{"formula": "CuZn(110) on MgTiO3(0001) (ilmenite structure)", "xc": "ML-r²SCAN+rVV10", "remark": "this method failed a lab check", "interfacial work of separation [J/m2]": 0.80}
{"formula": "Sc(0001) on Ga-ended Ti2GaC(0001) (211 MAX structure)", "xc": "ML-r²SCAN+rVV10", "remark": "this method failed a lab check", "interfacial work of separation [J/m2]": 3.43}
{"formula": "CuZn(110) on TiO2(100) (rutile structure)", "xc": "ML-r²SCAN+rVV10", "remark": "this method failed a lab check", "interfacial work of separation [J/m2]": 0.62}
{"formula": "Sb(0001) on Ta3N5(110) (pseudobrookite structure)", "xc": "ML-r²SCAN+rVV10", "remark": "this method failed a lab check", "interfacial work of separation [J/m2]": 0.48}
{"formula": "C49-structured TiSi2(010)/TiAl(101) interface", "xc": "ML-r²SCAN+rVV10", "remark": "this method failed a lab check", "interfacial work of separation [J/m2]": 3.38}
{"formula": "ReO3(110)/Cr(110) interface", "xc": "ML-r²SCAN+rVV10", "remark": "this method failed a lab check", "interfacial work of separation [J/m2]": 3.03}
{"formula": "LaPO4(010)/TiAl(101) interface", "xc": "ML-r²SCAN+rVV10", "remark": "this method failed a lab check", "interfacial work of separation [J/m2]": 0.81}
{"formula": "Os(0001) on AlF3(01−12) (rhombohedral trifluoride structure)", "xc": "ML-r²SCAN+rVV10", "remark": "this method failed a lab check", "interfacial work of separation [J/m2]": 0.46}
{"formula": "TaN-terminated Ta2N(−12−11)/Pd(111) interface", "xc": "ML-r²SCAN+rVV10", "remark": "this method failed a lab check", "interfacial work of separation [J/m2]": 4.59}
{"formula": "Pt3Sn(111) on LiTaO3(11−20) (lithium niobate structure)", "xc": "ML-r²SCAN+rVV10", "remark": "this method failed a lab check", "interfacial work of separation [J/m2]": 1.15}
{"formula": "OsO2(110)/In(101) interface", "xc": "ML-r²SCAN+rVV10", "remark": "this method failed a lab check", "interfacial work of separation [J/m2]": 1.97}
{"formula": "rutile-structured TiO2(101)/Ba(110) interface", "xc": "ML-r²SCAN+rVV10", "remark": "this method failed a lab check", "interfacial work of separation [J/m2]": 1.83}
{"formula": "AgMg(110) on B-ended TiB2(0001) (aluminium diboride structure)", "xc": "ML-r²SCAN+rVV10", "remark": "this method failed a lab check", "interfacial work of separation [J/m2]": 3.26}
{"formula": "BeAl2O4(100)/Os(0001) interface", "xc": "ML-r²SCAN+rVV10", "remark": "this method failed a lab check", "interfacial work of separation [J/m2]": 1.62}
{"formula": "La2O3(0001)/Hf(0001) interface", "xc": "ML-r²SCAN+rVV10", "remark": "this method failed a lab check", "interfacial work of separation [J/m2]": 1.75}
{"formula": "Ni2Si(210)/Cr(110) interface", "xc": "ML-r²SCAN+rVV10", "remark": "this method failed a lab check", "interfacial work of separation [J/m2]": 4.24}
{"formula": "Al-terminated Ti2AlC(0001)/Ti(0001) interface", "xc": "ML-r²SCAN+rVV10", "remark": "this method failed a lab check", "interfacial work of separation [J/m2]": 3.73}
{"formula": "IrSi(011)/Pd(111) interface", "xc": "ML-r²SCAN+rVV10", "remark": "this method failed a lab check", "interfacial work of separation [J/m2]": 3.75}
{"formula": "MoSi2(001)/Mo(110) interface", "xc": "ML-r²SCAN+rVV10", "remark": "this method failed a lab check", "interfacial work of separation [J/m2]": 4.75}
{"formula": "MgF2(110)/Y(0001) interface", "xc": "ML-r²SCAN+rVV10", "remark": "this method failed a lab check", "interfacial work of separation [J/m2]": 1.01}
{"formula": "Si-terminated Ti3SiC2(0001)/Zn(0001) interface", "xc": "ML-r²SCAN+rVV10", "remark": "this method failed a lab check", "interfacial work of separation [J/m2]": 1.71}
{"formula": "La(001) on Mo2N(001) (anti-anatase structure)", "xc": "ML-r²SCAN+rVV10", "remark": "this method failed a lab check", "interfacial work of separation [J/m2]": 2.72}
{"formula": "NaCl(001)/Os(0001) interface", "xc": "ML-r²SCAN+rVV10", "remark": "this method failed a lab check", "interfacial work of separation [J/m2]": 0.45}
{"formula": "Pd2Si(11−21)/Ir(111) interface", "xc": "ML-r²SCAN+rVV10", "remark": "this method failed a lab check", "interfacial work of separation [J/m2]": 3.93}